Surrogate-model predictions

Crystal	Method	Remark	Result
P-421m BaS3 (001) with a P-3m1 ZrTe2 (0001) overlayer	estimated r2SCAN+rVV10	this method failed a lab check: work of separation	separation work 0.19 J m⁻²
P63/mmc V2AlC (10-10) with a P4/mmm MnPt (110) overlayer	estimated r2SCAN+rVV10	-	separation work 2.74 J m⁻²
R-3 Ba2BiSbO6 (11-20) with a P6222 CrSi2 (10-10) overlayer	estimated r2SCAN+rVV10	-	separation work 2.45 J m⁻²
Fm-3m PtSn2 (110) with a Cmcm ScGe (010) overlayer	estimated r2SCAN+rVV10	-	separation work 1.61 J m⁻²
P63/mmc MoS2 (0001) with a P4/mmm FeNi (101) overlayer	estimated r2SCAN+rVV10	this method failed a lab check: work of separation	separation work 1.28 J m⁻²
Sr (001)/molybdenum disilicide-type WSi2 (110) interface	estimated r2SCAN+rVV10	this method has passed no lab check, and failed one on pairs that react	ideal work of separation (W_sep) 1.67 J m⁻²
Fm-3m VH2 (111) with an Im-3m Na (110) overlayer	estimated r2SCAN+rVV10	-	separation work 0.91 J m⁻²
Cmcm Fe3Al2Si4(021) on Cmcm ZrGe2(010)	estimated r2SCAN+rVV10	-	separation work 3.13 J m⁻²
Cmcm NiB(110) on I4/m Hf5Te4(110)	estimated r2SCAN+rVV10	-	separation work 2.14 J m⁻²
RuAl (110)/CrB-type YSi (010) interface	estimated r2SCAN+rVV10	this method has passed no lab check, and failed one on pairs that react	ideal work of separation (W_sep) 2.84 J m⁻²
R-3m NaHF2 (01-12) with a P-6m2 MoP (10-10) overlayer	estimated r2SCAN+rVV10	this method failed a lab check: work of separation	separation work 0.19 J m⁻²
P-3m1 Ni2In3 (0001) with a Pm-3n Nb3Sn (111) overlayer	estimated r2SCAN+rVV10	-	separation work 3.22 J m⁻²
I4/mmm Gd2BiO2 (001) with a Pm-3m Pd3Sn (110) overlayer	estimated r2SCAN+rVV10	-	separation work 3.17 J m⁻²
P-3m1 CaMg2N2 (10-11) with an Im-3m V (110) overlayer	estimated r2SCAN+rVV10	this method failed a lab check: work of separation	separation work 1.66 J m⁻²
Fm-3m Li2Te (111) with an I4/mmm WSi2 (110) overlayer	estimated r2SCAN+rVV10	this method failed a lab check: work of separation	separation work 1.11 J m⁻²
Cmcm Nb2B3 (010) with a Fm-3m Ag (100) overlayer	estimated r2SCAN+rVV10	-	separation work 2.7 J m⁻²
F-43m GaN (110) with a P-3m1 Ti2O (10-10) overlayer	estimated r2SCAN+rVV10	this method failed a lab check: work of separation	separation work 3.54 J m⁻²
Fm-3m CdO (100) with a Pm-3m YZn (100) overlayer	estimated r2SCAN+rVV10	this method failed a lab check: work of separation	separation work 3.81 J m⁻²
I4/mmm TiGa3 (101) with a P63/mmc Nb2GaC (0001) overlayer	estimated r2SCAN+rVV10	-	separation work 3.71 J m⁻²
P63/mmc Lu (10-10) with a Fd-3m LaRu2 (100) overlayer	estimated r2SCAN+rVV10	-	separation work 3.53 J m⁻²
R-3m RbLaS2 (0001) with a P63/mmc CuAlO2 (10-10) overlayer	estimated r2SCAN+rVV10	-	separation work 0.26 J m⁻²
R-3m CuGaO2 (01-12) with a Pnma PtSi (101) overlayer	estimated r2SCAN+rVV10	this method failed a lab check: work of separation	separation work 1.18 J m⁻²
Fdd2 PdF4 (010) with a Fm-3m NaCl (100) overlayer	estimated r2SCAN+rVV10	-	separation work 0.65 J m⁻²
P63/mmc Ta2GaC (0001) with a Pm-3n Mo3Ga (111) overlayer	estimated r2SCAN+rVV10	-	separation work 4.85 J m⁻²
C2/m NbTe2 (20-1) with a P4/mmm NbIr (110) overlayer	estimated r2SCAN+rVV10	-	separation work 1.74 J m⁻²
I4/mmm MoSi2(101) on R-3c GaF3(0001)	estimated r2SCAN+rVV10	this method failed a lab check: work of separation	separation work 1.53 J m⁻²
Co (0001)/rock salt-type LiF (110) interface	estimated r2SCAN+rVV10	this method failed a lab check: a work of adhesion's change between two substrates	ideal work of separation (W_sep) 0.59 J m⁻²
P-3m1 CaMg2Sb2 (10-11) with a P-31m Ta2N (11-2-1) overlayer	estimated r2SCAN+rVV10	this method failed a lab check: work of separation	separation work 1.4 J m⁻²
Cu(001) on La-ended La2SiO5(010) (X1 oxyorthosilicate structure)	estimated r2SCAN+rVV10	this method failed a lab check: a work of adhesion's change between two substrates	ideal work of separation (W_sep) 0.96 J m⁻²
CuPd(110) on NiSi(210) (MnP structure)	estimated r2SCAN+rVV10	this method has passed no lab check, and failed one on pairs that react	ideal work of separation (W_sep) 3.5 J m⁻²
Pm-3m Cu3Au (100) with a R-3m Ti5Al2C3 (0001) overlayer	estimated r2SCAN+rVV10	-	separation work 4.25 J m⁻²
P-62m CaAgAs (10-10) with a P63/mmc Mg (0001) overlayer	estimated r2SCAN+rVV10	this method failed a lab check: work of separation	separation work 1.62 J m⁻²